Learned estimates of DFT results for possibly hypothetical materials (not first-principles results):

Sr3Ga2Ge in Cmcm by ML-r²SCAN → smallest intraband plasma frequency 1.09 eV
Ba4Fe4Si3BPt8 in Cm by ML-r²SCAN → smallest intraband plasma frequency 1.12 eV
PtLaAuZn in I-4m2 by ML-r²SCAN → smallest intraband plasma frequency 3.38 eV
SrMg3Zn2 in P4mm by ML-r²SCAN → smallest intraband plasma frequency 5.06 eV